## junction between InxAl1−xAs (x = 0.625) and InAs1−xPx (x = 0.75) on a (001) In0.25Al0.75As substrate
ML-HSE06 + SOC results
remark: this method failed a lab check
electron barrier from the first layer into the second: -0.20 eV

## Si0.59375Ge0.40625/Si on Si0.25Ge0.75(001)
ML-HSE06 + SOC results
remark: this method failed a lab check
electron barrier from the first layer into the second: -0.35 eV

## junction between AlxGa1−xAs (x = 0.375) and HgxZn1−xS (x = 0.4375) on a (001) GaAs substrate
ML-HSE06 + SOC results
remark: this method failed a lab check
electron barrier from the first layer into the second: -0.99 eV

## junction between Ge and Al0.4375Ga0.5625As0.8125Sb0.1875 on a (110) Ge substrate
ML-HSE06 + SOC results
remark: this method failed a lab check
electron barrier from the first layer into the second: 0.20 eV

## GaAs0.3125Sb0.6875/In0.125Ga0.875Sb on InP(001)
ML-HSE06 + SOC results
remark: this method failed a lab check
electron barrier from the first layer into the second: 0.19 eV

## junction between AlxGa1−xP (x = 0.0625) and Al0.375Ga0.625As0.0625P0.9375 on a (110) GaAs0.8125P0.1875 substrate
ML-HSE06 + SOC results
remark: this method failed a lab check
electron barrier from the first layer into the second: -0.04 eV

## junction between CdS1−xSex (x = 0.125) and GaP1−xSbx (x = 0.9375) on a (001) InP substrate
ML-HSE06 + SOC results
remark: this method failed a lab check
electron barrier from the first layer into the second: 0.78 eV

## AlAs0.1875P0.8125/AlAs0.125P0.875 on GaAs0.125P0.875(001)
ML-HSE06 + SOC results
remark: this method failed a lab check
electron barrier from the first layer into the second: -0.01 eV

## Zn0.5Cd0.5Se0.9375Te0.0625/Al0.625Ga0.375As0.3125Sb0.6875 on In0.875Al0.125As(001)
ML-HSE06 + SOC results
remark: this method failed a lab check
electron barrier from the first layer into the second: 0.88 eV

## junction between Si1−xGex (x = 0.5) and Si1−xGex (x = 0.4375) on a (110) Si substrate
ML-HSE06 + SOC results
remark: this method failed a lab check
electron barrier from the first layer into the second: -0.01 eV

## junction between InxGa1−xAs (x = 0.1875) and InxAl1−xP (x = 0.875) on a (001) In0.625Ga0.375As substrate
ML-HSE06 + SOC results
remark: this method failed a lab check
electron barrier from the first layer into the second: 0.41 eV

## GaAs/In0.1875Ga0.8125As on InP(001)
ML-HSE06 + SOC results
remark: this method failed a lab check
electron barrier from the first layer into the second: -0.13 eV

## junction between Hg0.5Zn0.0625Mg0.4375S0.4375Te0.5625 and AlxGa1−xSb (x = 0.1875) on a (110) GaSb substrate
ML-HSE06 + SOC results
remark: this method failed a lab check
electron barrier from the first layer into the second: 0.62 eV

## junction between GaAs1−xSbx (x = 0.6875) and InxAl1−xAs (x = 0.375) on a (001) InAs substrate
ML-HSE06 + SOC results
remark: this method failed a lab check
electron barrier from the first layer into the second: 0.20 eV

## junction between Si1−xGex (x = 0.71875) and Ge1−xSnx (x = 0.09375) on a (110) GaAs substrate
ML-HSE06 + SOC results
remark: this method failed a lab check
electron barrier from the first layer into the second: -0.11 eV

## junction between ZnxMg1−xSe (x = 0.4375) and ZnSe on a (001) In0.375Al0.625As substrate
ML-HSE06 + SOC results
remark: this method failed a lab check
electron barrier from the first layer into the second: -0.24 eV

## junction between GaAs1−xPx (x = 0.0625) and In0.1875Al0.375Ga0.4375As on a (110) In0.3125Ga0.6875As substrate
ML-HSE06 + SOC results
remark: this method failed a lab check
electron barrier from the first layer into the second: 0.32 eV

## In0.125Ga0.875As0.625Sb0.375/Cd0.3125Mg0.6875Se on Zn0.4375Cd0.5625Se(001)
ML-HSE06 + SOC results
remark: this method failed a lab check
electron barrier from the first layer into the second: 0.32 eV

## GaAs0.25Sb0.75/GaAs on GaAs0.5P0.5(110)
ML-HSE06 + SOC results
remark: this method failed a lab check
electron barrier from the first layer into the second: 0.31 eV

## junction between AlxGa1−xSb (x = 0.375) and InxAl1−xAs (x = 0.875) on a (001) GaSb substrate
ML-HSE06 + SOC results
remark: this method failed a lab check
electron barrier from the first layer into the second: -1.07 eV

## junction between In0.1875Al0.8125As0.9375P0.0625 and AlxGa1−xAs (x = 0.25) on a (001) GaAs substrate
ML-HSE06 + SOC results
remark: this method failed a lab check
electron barrier from the first layer into the second: 0.04 eV

## In0.1875Al0.3125Ga0.5As/GaAs0.9375Sb0.0625 on InP(001)
ML-HSE06 + SOC results
remark: this method failed a lab check
electron barrier from the first layer into the second: -0.25 eV

## AlSb/Hg0.3125Cd0.1875Mg0.5Se on InP(001)
ML-HSE06 + SOC results
remark: this method failed a lab check
electron barrier from the first layer into the second: -0.91 eV

## junction between InxGa1−xAs (x = 0.875) and In0.3125Al0.1875Ga0.5As on a (001) GaAs0.6875Sb0.3125 substrate
ML-HSE06 + SOC results
remark: this method failed a lab check
electron barrier from the first layer into the second: 0.47 eV